Machine-learning estimates, not calculations

{"compound": "monoclinic HfO2", "system": "Be at an interstitial site with interstitial Be as its nearest neighbour", "method": "ML-predicted HSE06", "remark": "shallow levels aren't counted", "transition level above valence band (+2/0) [eV]": 4.33}